Estimated by a model fitted to DFT

{"formula": "ThN(100) [Fm-3m] deposited on HfSi2(010) [Cmcm]", "xc": "estimated r2SCAN+rVV10", "work of separation per unit area [J/m²]": 3.92}
{"formula": "K3OI(100) [Pm-3m] deposited on TiO2(112) [I4_1/amd]", "xc": "estimated r2SCAN+rVV10", "work of separation per unit area [J/m²]": 0.82}
{"formula": "Ag2F(10-10) [P-3m1] deposited on BaTiO3(100) [P4mm]", "xc": "estimated r2SCAN+rVV10", "remark": "this method failed a lab check: work of separation", "work of separation per unit area [J/m²]": 1.39}
{"formula": "NiSb2(010) [Pnnm] deposited on Na2PtO2(010) [Immm]", "xc": "estimated r2SCAN+rVV10", "remark": "this method failed a lab check: work of separation", "work of separation per unit area [J/m²]": 0.84}